Neural-network predictions for real and hypothetical materials (not first-principles results).

[ML-hybrid DFT (HSE06)] SnMgAs₂ in I-42d, tin-site aluminum (Al_Sn) (remark: further charges may be stable): charge-state transition level (-1/0) referenced to the VBM = 0.02 eV
[ML-r2SCAN with HSE06 band edges] La3Se4 on 3C-SiC(110) (remark: this method failed a lab check): Schottky barrier Φ_n = 0.41 eV
[ML-DFT (r2SCAN)] MoTiP in Pnma, (120) surface: work function Φ = 4.14 eV
[ML-DFT (r2SCAN)] RhSb on Si(111), with segregated Zn: interfacial energy = 0.09 J m⁻²
[ML-r2SCAN+rVV10] amorphous In₂O₃-Al₂O₃-SnO₂-SiO₂ (molar ratio 27.7:26.2:27.7:18.5) (remark: a learned potential made the glass): mass density = 5.17 g/cm3
[ML-DFT (r2SCAN)] Ca3NiAl3Ag2 in P-62m: Drude plasma frequency = 4.34 eV
[ML-hybrid DFT (HSE06)] RuC₄O₄I₂ in C2/c: predicted bandgap energy = 3.32 eV
[ML-r2SCAN with HSE06's shift] amorphous B60Ti26Mg14 oxide (remark: a learned potential made the glass; this method failed a lab check): predicted optical band gap E_g from the Tauc plot = 4.41 eV